crystal; theory; remark; barrier height ΦBn [eV]
Sm on a ZnS (001) substrate; ML-r²SCAN with HSE06 band edges; "this method failed a lab check; 4f levels left out"; 0.82